At the ML-r2SCAN meta-GGA level, the (100) surface of In7Se2 in P21/c shows a specific surface energy of 0.30 J m⁻².